Estimates, from a fitted model

# ML-estimated band gap [electron-volts]; ML-estimated fusion temperature [K]; ML-estimated shear modulus [GPa]; ML-estimated atomic volume Ω [Å³ per atom]
potassium scandium telluride KScTe₂ is 1.67 1400 19.8 32
silver barium tin sulfide Ag₂.₄₃Ba₆Sn₄.₅₇S₁₆ is 1.94 1300 19.1 27
cadmium iron oxide Cd₀.₈₈Fe₀.₁₂O is 2.18 1500 41.5 13.3
Gd₁.₉₉Tb₀.₀₁O₂Se is 3.63 2300 60 17.9
BiK₄N₃Se₇ is 1.55 680 9.8 27
TbMg2O5 is 4.53 1900 79 11.4
Cl2CsHSn is 3.80 450 6.7 30
yttrium aluminum nitride Y₀.₀₉Al₀.₉₁N is 5.13 2300 101 11.0
AgCd2AlS4 is 2.56 1400 19.0 23
Rb2HfBr6 is 3.97 1100 7.2 34
Cs0.96K0.04HoSe2 is 3.03 1700 23.4 32
ZnCa₀.₈In₀.₂GaTe₄ is 1.13 1100 15.0 31
Ni₃SbS₄ is 0.62 1100 36.3 16.4
GaSb₀.₀₄P₀.₉₆ is 2.12 1600 53 21
CsSn2Br2.5Cl2.5 is 3.59 590 8.2 33
Fe₄Rb₅Sb₂Br₁₉ is 2.19 660 6.5 33
Rb2NaEuI6 is 1.94 820 5.7 45
BaAs₁.₇B₀.₃O₄ is 3.80 1100 20.4 17.1
Cu₆PTe₅Br is 1.12 1000 19.6 23
lanthanum praseodymium bromide La₀.₇Pr₀.₃Br₃ is 5.05 1000 13.1 31
CsSb₄Te₆ is 0.49 870 15.0 35
zinc tungsten molybdenum oxide ZnW₀.₈₈Mo₀.₁₂O₄ [P2/c, #13] is 3.50 1500 53 11.1
lanthanum molybdenum nitride La₅MoN₆ is 0.98 1900 58 17.0
zinc beryllium telluride Zn₀.₉₈Be₀.₀₂Te is 2.35 1500 23.9 28